Estimated by a model fitted to DFT

ML-r2SCAN+rVV10 predicts that a hexagonal close-packed lutetium (0001)/tetragonal molybdenum disilicide (101) stack has an interfacial work of separation of 3.83 J/m2.
ML-r2SCAN+rVV10 gives a tetragonal molybdenum monoboride (001)/cubic tantalum nitride (100) stack an interfacial work of separation of 4.56 J/m2.
ML-r2SCAN+rVV10 predicts that a cubic TmAu (111)/cubic lanthanum phosphide (100) stack (remark: this method failed a lab check: work of separation) has an interfacial work of separation of 1.66 J/m2.
ML-r2SCAN+rVV10 gives a tetragonal diiron boride (211)/tetragonal dimolybdenum nitride (101) stack an interfacial work of separation of 4.87 J/m2.
ML-r2SCAN+rVV10 gives P4/mmm NbRu(110) on Fm-3m Pd(100) an interfacial work of separation of 5.37 J/m2.
ML-r2SCAN+rVV10 gives Pm-3m LiTl(110) on Pnnm FeSe2(001) (remark: this method failed a lab check: work of separation) an interfacial work of separation of 1.3 J/m2.
ML-r2SCAN+rVV10 gives P6/mmm ThIr5(10-10) on P21/c HfO2(10-1) (remark: this method failed a lab check: work of separation) an interfacial work of separation of 2.29 J/m2.
ML-r2SCAN+rVV10 gives Fd-3m LiGa(111) on Fd-3m Si(111) (remark: this method failed a lab check: work of separation) an interfacial work of separation of 1.93 J/m2.